Task: estimate the ML-rev-vdW-DF2 result for Rb2AgCrCl6 in I-4m2.
Answer: estimated electronic band gap 1.1 eV

Task: estimate the ML model of a learned potential result for melt-quenched amorphous Si$_{0.87}$Sc$_{0.13}$O$_{1.36}$N$_{0.384}$.
Answer: mass density 2.6 g/cm^3